Machine-learning estimates (not first-principles results)

CaLu6Se8 (space group Fm-3m, no. 225)
functional: ML-r²SCAN+rVV10
Drude plasma frequency: 4.46 eV

In2AlAsP2 (space group P63mc, no. 186)
functional: ML-r²SCAN+rVV10
estimated energy band gap: 1.44 eV

Zr2Si/SiGe(110)
functional: ML-r²SCAN with HSE06 band edges
remark: this method failed a lab check
electron Schottky barrier: 0.56 eV

Sn0.48Zn0.35In0.17Ox glass
functional: ML-r²SCAN with HSE06's shift
remark: a learned potential made the glass; this method failed a lab check
estimated E_g (Tauc): 2.13 eV